Estimates for ideal, clean interfaces

P4/mmm FePt(100) on P6/mmm ZrB2(0001)
functional: surrogate r2SCAN+rVV10
work per unit area to separate the interface into two free surfaces: 4.95 J m⁻²

NbPd<sub>3</sub> (101) (I4/mmm)/Bi (01-15) (R-3m) junction
functional: surrogate r2SCAN+rVV10
work per unit area to separate the interface into two free surfaces: 2.54 J m⁻²

LaPb<sub>3</sub> (110) (Pm-3m)/ZrTe<sub>2</sub> (0001) (P-3m1) junction
functional: surrogate r2SCAN+rVV10
work per unit area to separate the interface into two free surfaces: 0.84 J m⁻²

Ta<sub>2</sub>B (001) (I4/mcm)/TaN (10-10) (P-6m2) junction
functional: surrogate r2SCAN+rVV10
work per unit area to separate the interface into two free surfaces: 4.32 J m⁻²